Crystal  Symmetry  Case  Theory  Remark  Result
monoclinic Ag3Po2(001)  P21/m  -  ML-RPBE  -  E_ads of CO (RPBE) -0.02 eV
Fe3Ge contact to Ge(111)  -  -  ML-r²SCAN  -  γ_int 1.95 J/m²
Y4Sc4TiAlPt10  I-4m2  -  ML-r²SCAN  -  E_f -1.24 eV/atom
Cu  -  dilute-limit Ru incorporation  ML-r²SCAN  -  heat of solution ΔH_sol from the pure element 1.06 eV
InTiO4  P21/c  -  ML-HSE  -  ε_inf 5.10
Fd-3m ZrMo2(100) on P41212 TeO2(101)  -  -  ML-r²SCAN+rVV10 with HSE06 band edges  this method failed a lab check  ΦBn 1.45 eV
tetragonal Sr2RhTaO6  I4/m  Ta vacancy (V_Ta), in the growth regime where the defect forms most readily  ML-r²SCAN with HSE06 band edges  further charges may be stable  defect formation energy at mid-gap 1.75 eV
orthorhombic Ti7V3Cr3O24  Cmcm  -  ML-r²SCAN+U  -  bulk modulus K 209 GPa
monoclinic BaMnB2O5  P21/c  -  ML-r²SCAN  without LO-TO splitting  ω_max(Γ) 1400 cm⁻¹
a-Sn22Te45S33 (at.%)  -  -  ML-r²SCAN+rVV10  a learned potential made the glass  mass density 4.92 g/cm^3
orthorhombic YNb7Cr2Ga6B2  Immm  -  ML-GGA-PBEsol  -  E_f -0.42 eV/atom
orthorhombic Ce2O(110)  Pnnm  -  ML-r²SCAN  -  WF 2.73 eV